Surrogate-model predictions

{"formula": "fcc Al(110) grown on hexagonal Ni3N(11-21)", "xc": "estimated r2SCAN+rVV10", "work per unit area to separate the interface into two free surfaces [J m-2]": 3.42}
{"formula": "α-Po(100) grown on cubic Yb(111)", "xc": "estimated r2SCAN+rVV10", "work per unit area to separate the interface into two free surfaces [J m-2]": 1.73}
{"formula": "F-43m LiAlSi(110) on Fd-3m Gd2Sn2O7(110)", "xc": "estimated r2SCAN+rVV10", "work per unit area to separate the interface into two free surfaces [J m-2]": 1.29}
{"formula": "rock-salt LiF(100) grown on antiperovskite Na3OCl(100)", "xc": "estimated r2SCAN+rVV10", "work per unit area to separate the interface into two free surfaces [J m-2]": 0.52}